## AlHfSiON glass (26.4 at.% Al, 9.8 at.% Hf, 6.4 at.% Si, 28.7 at.% O and 28.7 at.% N)
ML-DFT (r2SCAN) results
remark: a learned potential made the glass
static dielectric constant ε0: 12.4

## AlLaON glass (25.6 at.% Al, 17.1 at.% La, 43.5 at.% O and 13.7 at.% N)
ML-DFT (r2SCAN) results
remark: a learned potential made the glass
static dielectric constant ε0: 16.8

## amorphous Si58C28H8Ca6 at 2.048 g/cm³
ML-DFT (r2SCAN) results
remark: a learned potential made the glass
static dielectric constant ε0: 13.0

## indium boron titanium oxide glass (In0.69B0.25Ti0.06O1.53)
ML-DFT (r2SCAN) results
remark: a learned potential made the glass
static dielectric constant ε0: 14.3

## hafnium tantalum silicon oxide glass (Hf0.4Ta0.38Si0.22O2.19)
ML-DFT (r2SCAN) results
remark: a learned potential made the glass
static dielectric constant ε0: 13.5

## Si-B-O glass (cation ratio Si:B = 96:4)
ML-DFT (r2SCAN) results
remark: a learned potential made the glass
static dielectric constant ε0: 3.73

## Si-Ge-Se glass (33 at.% Ge and 32 at.% Se, balance Si)
ML-DFT (r2SCAN) results
remark: a learned potential made the glass
static dielectric constant ε0: 14.4

## amorphous Ta58Ti32Nb10 oxide
ML-DFT (r2SCAN) results
remark: a learned potential made the glass
static dielectric constant ε0: 22.3

## lanthanum zinc oxide glass (La0.71Zn0.29O1.355)
ML-DFT (r2SCAN) results
remark: a learned potential made the glass
static dielectric constant ε0: 23.6

## amorphous Ti54Al26Te20 oxide
ML-DFT (r2SCAN) results
remark: a learned potential made the glass
static dielectric constant ε0: 20.2

## amorphous Al69Y18Sn13 oxide
ML-DFT (r2SCAN) results
remark: a learned potential made the glass
static dielectric constant ε0: 11.3

## amorphous Zr60Ti23Bi17 oxide
ML-DFT (r2SCAN) results
remark: a learned potential made the glass
static dielectric constant ε0: 25.6

## Si-La-Zn-O glass (cation ratio Si:La:Zn = 76:17:7)
ML-DFT (r2SCAN) results
remark: a learned potential made the glass
static dielectric constant ε0: 7.12

## amorphous Hf59Al41 oxynitride with 52% N
ML-DFT (r2SCAN) results
remark: a learned potential made the glass
static dielectric constant ε0: 18.7

## amorphous Sn82Sb9Zn9 oxide
ML-DFT (r2SCAN) results
remark: a learned potential made the glass
static dielectric constant ε0: 14.7

## lanthanum tantalum barium hafnium oxide glass (La0.41Ta0.24Ba0.23Hf0.12O1.685)
ML-DFT (r2SCAN) results
remark: a learned potential made the glass
static dielectric constant ε0: 19.3

## silicon magnesium barium boron oxide glass (Si0.62Mg0.2Ba0.12B0.06O1.65)
ML-DFT (r2SCAN) results
remark: a learned potential made the glass
static dielectric constant ε0: 6.43

## IGTO glass (Sn:In:Ga = 38:38:24)
ML-DFT (r2SCAN) results
remark: a learned potential made the glass
static dielectric constant ε0: 14.7

## amorphous Ba61Si39 oxynitride with 41% N
ML-DFT (r2SCAN) results
remark: a learned potential made the glass
static dielectric constant ε0: 15.3

## aluminum yttrium niobium oxide glass (Al0.52Y0.32Nb0.16O1.66)
ML-DFT (r2SCAN) results
remark: a learned potential made the glass
static dielectric constant ε0: 14.5

## amorphous Zr37Y23Hf22Nb18 oxide
ML-DFT (r2SCAN) results
remark: a learned potential made the glass
static dielectric constant ε0: 22.0

## TaSiHfON glass (17.5 at.% Ta, 12.2 at.% Si, 6.1 at.% Hf, 32.1 at.% O and 32.1 at.% N)
ML-DFT (r2SCAN) results
remark: a learned potential made the glass
static dielectric constant ε0: 17.4

## ZTO glass (Zn:Sn = 92:8)
ML-DFT (r2SCAN) results
remark: a learned potential made the glass
static dielectric constant ε0: 12.8

## indium hafnium tungsten tin oxide glass (In0.37Hf0.31W0.17Sn0.15O1.985)
ML-DFT (r2SCAN) results
remark: a learned potential made the glass
static dielectric constant ε0: 16.3

## Al-Si-Ca-O glass (cation ratio Al:Si:Ca = 77:20:3)
ML-DFT (r2SCAN) results
remark: a learned potential made the glass
static dielectric constant ε0: 7.7

## AlSiON glass (24.8 at.% Al, 17.3 at.% Si, 30.1 at.% O and 27.8 at.% N)
ML-DFT (r2SCAN) results
remark: a learned potential made the glass
static dielectric constant ε0: 8.6

## amorphous La41Nb27H23Bi9 oxide
ML-DFT (r2SCAN) results
remark: a learned potential made the glass
static dielectric constant ε0: 21.5

## hafnium silicon titanium aluminum oxide glass (Hf0.41Si0.25Ti0.17Al0.17O1.915)
ML-DFT (r2SCAN) results
remark: a learned potential made the glass
static dielectric constant ε0: 12.8

## As-Te-W glass (31 at.% Te and 28 at.% W, balance As)
ML-DFT (r2SCAN) results
remark: a learned potential made the glass
static dielectric constant ε0: 19.3

## amorphous Si45La50B5 at 2.860 g/cm³
ML-DFT (r2SCAN) results
remark: a learned potential made the glass
static dielectric constant ε0: 19.2

## aluminum potassium silicon magnesium oxide glass (Al0.42K0.25Si0.2Mg0.13O1.285)
ML-DFT (r2SCAN) results
remark: a learned potential made the glass
static dielectric constant ε0: 6.95

## aluminum zirconium titanium hafnium oxide glass (Al0.71Zr0.16Ti0.08Hf0.05O1.645)
ML-DFT (r2SCAN) results
remark: a learned potential made the glass
static dielectric constant ε0: 12.6